# Approximate values from a learned model (not calculations)

At the ML-DFT-r2SCAN level, Pb(SO3)2 in Pa-3 shows a θD of 232 K.
At the ML-DFT-r2SCAN level, UTi4S8 in C2/m shows a θD of 366 K.
At the ML-r²SCAN+rVV10 level, Sc2SnS4 in C2/m shows a θD of 337 K.
According to ML-DFT-r2SCAN, trigonal Ca4LaZn8Au in P3m1 has a θD of 244 K.
At the ML-DFT-r2SCAN level, tetragonal Cu2Si16HgCS36 in I-42m shows a θD of 279 K.
According to ML-DFT-r2SCAN, ZrPd2Zn in Fm-3m has a θD of 226 K.
At the ML-DFT-r2SCAN level, Cu7Ti in Fm-3m shows a θD of 365 K.
At the ML-DFT-r2SCAN level, Nb3Te4 in P63/m shows a θD of 259 K.
According to ML-DFT-r2SCAN, orthorhombic V2NiLi6 in Fmmm has a θD of 403 K.
At the ML-DFT-r2SCAN level, cubic ZrCuRhSn in F-43m shows a θD of 237 K.
At the ML-DFT-r2SCAN level, Ba6GeOs5 in Immm shows a θD of 146 K.
At the ML-DFT-r2SCAN level, orthorhombic HfSc3Ta4Fe8 in Pnnm shows a θD of 399 K.